These calculated values have been blurred a little, so none is exact

With approximate r2SCAN, we obtain for migration of interstitial lanthanum in Y3Al5O12 (space group Ia-3d) (garnet, charge +3) (remark: r2SCAN's barrier changed by -0.34 eV from the smaller supercell to the larger, so it may not be converged in the cell's size; In r2SCAN a form with the displaced host atom further from the guest, or the host further rearranged, lies up to 0.4 eV below the lowest compact form) a migration barrier (in all three dimensions) of 1.6 eV.